Surrogate-model predictions

Formula  Theory  Remark  Work of separation [J m-2]
TiRe(100) [Pm-3m]/SnO2(100) [P4_2/mnm]  surrogate r2SCAN+rVV10  this method failed a lab check: work of separation  4.25
Fd-3m Si(100) on Pmc21 ScAlN2(010) [wurtzite (10-10)]  surrogate r2SCAN+rVV10  -  2.23
film of Ir(001) on CaO(110)  surrogate r2SCAN+rVV10  this method failed a lab check: a work of adhesion's change between two substrates  2
Cmmm BiTi8O7(010) on Pm-3m TaIr3(100)  surrogate r2SCAN+rVV10  -  3.59